Surrogate-model predictions

cubic boron arsenide, complex of F at an interstitial site and a Ca substitutional on B (F_i–Ca_B) | ML-predicted HSE06 | complex binding energy (Ca_B⁻ + F_i⁻ ⇌ (Ca_B–F_i)²⁻, positive means attraction): 0.19 eV
alpha-Al2O3 in R-3c, Li on Al's site next to Li on Al's site | estimated HSE06 | complex binding energy (Li_Al⁰ + Li_Al⁺ ⇌ (Li_Al–Li_Al)⁺, positive means attraction): 1.21 eV
monoclinic zirconium dioxide in P2_1/c, Mo interstitial migration, q = +6 | ML-predicted HSE06 | migration barrier: 2.21 eV
monoclinic HfO2 in P21/c, Mn on Hf's site next to S on O's site | ML-HSE06 (remark: shallow levels aren't counted) | ε(4+/3+) − Ev: 1.4 eV
gallium nitride, complex of Na at an interstitial site and a N vacancy (Na_i–V_N) | ML-HSE06 | complex binding energy (neutral pair from neutral constituents, positive means attraction): 1.23 eV
anatase titanium dioxide, complex of a S substitutional on O and a Fe substitutional on Ti (S_O–Fe_Ti) | surrogate HSE06 | complex binding energy (neutral pair from neutral constituents, positive means attraction): 0.88 eV
c-boron nitride, complex of a B vacancy and an Y substitutional on B (V_B–Y_B) | surrogate HSE06 (remark: shallow levels aren't counted) | ε(0/-) − Ev: 2.07 eV
beta-gallium(III) oxide in C2/m, complex of a Ge substitutional on Ga and a C substitutional on O (Ge_Ga–C_O) | ML-estimated HSE06 (remark: shallow levels aren't counted) | ε(5+/+) − Ev: 1.95 eV
4H-silicon carbide in P6_3mc, complex of a Sc substitutional on Si and a Pd substitutional on Si (Sc_Si–Pd_Si) | ML-estimated HSE06 | complex binding energy (Pd_Si⁰ + Sc_Si⁻ ⇌ (Pd_Si–Sc_Si)⁻, positive means attraction): 0.13 eV
cadmium telluride, complex of a S substitutional on Te and a P substitutional on Te (S_Te–P_Te) | estimated HSE06 | complex binding energy (P_Te⁺ + S_Te⁰ ⇌ (P_Te–S_Te)⁺, positive means attraction): 0.2 eV
ordered Hf0.5Zr0.5O2 in Pc, complex of an O self-interstitial and a Hf vacancy (O_i–V_Hf), an ordered alloy | surrogate HSE06 | complex binding energy (Fermi level at the host's own trapped hole's level, positive means attraction): 2.41 eV
β-silicon nitride in P6_3/m, V_N-mediated S_N diffusion, q = 0 | ML-estimated r2SCAN | migration barrier: 5.14 eV
bulk 2H-tungsten disulfide in P6_3/mmc, Mo interstitial migration, q = 0 | surrogate r2SCAN | migration barrier: 1.47 eV
rutile tin dioxide, complex of a Mg substitutional on Sn and a K substitutional on Sn (Mg_Sn–K_Sn) | estimated HSE06 | complex binding energy (K_Sn⁻ + Mg_Sn²⁻ ⇌ (K_Sn–Mg_Sn)³⁻, positive means attraction): 0.79 eV
InGaZnO4 in P2/m, Nb on In's site next to P on Ga's site, an ordered alloy | ML-estimated HSE06 (remark: shallow levels aren't counted) | ε(4+/2+) − Ev: 2.38 eV
rhombohedral lithium tantalate in R3c, H interstitial migration, q = -1 | ML-estimated r2SCAN | migration barrier: 0.75 eV
aluminum nitride, complex of a Fe substitutional on Al and a C substitutional on N (Fe_Al–C_N) | ML-HSE06 | complex binding energy (Fermi energy at the valence band edge, positive means attraction): 1.23 eV
zinc-blende ZnS in F-43m, Cd on Zn's site next to interstitial Cl | estimated HSE06 (remark: shallow levels aren't counted) | Ec − ε(0/-): 2.25 eV
bixbyite indium(III) oxide, complex of a Hf substitutional on In and a Br substitutional on O (Hf_In–Br_O) | ML-predicted HSE06 | complex binding energy (Fermi energy at the conduction band edge, positive means attraction): -0.55 eV
diamond (carbon), complex of N at an interstitial site and a substitutional Mg atom (N_i–Mg_C) | ML-HSE06 | complex binding energy (Mg_C⁰ + N_i⁺ ⇌ (Mg_C–N_i)⁺, positive means attraction): 4.59 eV
cubic cerium dioxide, complex of an Y substitutional on Ce and a K substitutional on Ce (Y_Ce–K_Ce) | estimated HSE06 | complex binding energy (K_Ce³⁻ + Y_Ce⁻ ⇌ (K_Ce–Y_Ce)⁴⁻, positive means attraction): -0.12 eV
tetragonal germania, complex of a P substitutional on O and a Li substitutional on Ge (P_O–Li_Ge) | ML-HSE06 (remark: shallow levels aren't counted) | ε(2-/3-) − Ev: 2.96 eV
alpha-quartz SiO2 in P3221, Cu on Si's site next to Fe on Si's site | ML-estimated HSE06 (remark: shallow levels aren't counted) | ε(0/-) − Ev: 1.77 eV
disilicon dinitride oxide in Cmc2_1, complex of a Cl substitutional on N and a C substitutional on N (Cl_N–C_N) | estimated HSE06 | complex binding energy (C_N⁰ + Cl_N²⁺ ⇌ (C_N–Cl_N)²⁺, positive means attraction): 0.16 eV
gallium arsenide, complex of Co at an interstitial site and a Sn substitutional on Ga (Co_i–Sn_Ga) | surrogate HSE06 | complex binding energy (Sn_Ga⁺ + Co_i⁺ ⇌ (Sn_Ga–Co_i)²⁺, positive means attraction): -0.41 eV
fluorite calcium fluoride, complex of a Zr substitutional on Ca and a Zr substitutional on Ca (Zr_Ca–Zr_Ca) | ML-estimated HSE06 | complex binding energy (Zr_Ca⁻ + Zr_Ca⁰ ⇌ (Zr_Ca–Zr_Ca)⁻, positive means attraction): 1.06 eV
tetragonal STO, complex of an In substitutional on Sr and an Al substitutional on Ti (In_Sr–Al_Ti) | surrogate HSE06 | complex binding energy (Al_Ti⁺ + In_Sr⁺ ⇌ (Al_Ti–In_Sr)²⁺, positive means attraction): 0.13 eV
zincblende Si0.5Ge0.5 in F-43m, complex of H at an interstitial site and a Sb substitutional on Si (H_i–Sb_Si), an ordered alloy | surrogate HSE06 | complex binding energy (neutral pair from neutral constituents, positive means attraction): 1.46 eV
CuAu-I ordered InGaAs2 in P-4m2, In on As's site next to Sn on In's site, an ordered alloy | ML-HSE06 | complex binding energy (In_As⁰ + Sn_In⁺ ⇌ (In_As–Sn_In)⁺, positive means attraction): 0.46 eV
2H-tungsten diselenide, complex of a Mo substitutional on W and a Mo substitutional on W (Mo_W–Mo_W) | estimated HSE06 | complex binding energy (Mo_W⁰ + Mo_W⁰ ⇌ (Mo_W–Mo_W)⁰, positive means attraction): -0.16 eV
zircon-type ZrSiO4 in I4_1/amd, Hf interstitial migration, q = +2 | ML-estimated HSE06 | migration barrier: 0.56 eV
zinc-blende InP in F-43m, Mn on In's site next to Y on In's site | surrogate HSE06 | complex binding energy (Mn_In⁰ + Y_In⁰ ⇌ (Mn_In–Y_In)⁰, positive means attraction): 0.12 eV